Estimates for ideal, clean interfaces

formula; method; remark; work of separation [J/m^2]
Cu3Sn(001) [Pmmn]/SrAgP(10-12) [P63/mmc] interface; ML-r2SCAN+rVV10; this method failed a lab check: work of separation; 1.42
SrAgP(10-14) [P63/mmc]/Te2SO7(010) [Pmn21] interface; ML-r2SCAN+rVV10; -; 1
Tm(10-10) [P63/mmc]/CsBr(110) [Pm-3m] interface; ML-r2SCAN+rVV10; this method failed a lab check: work of separation; 0.54
MnAl(201) [P4/mmm]/ZrTe(10-11) [P-6m2] interface; ML-r2SCAN+rVV10; -; 2.37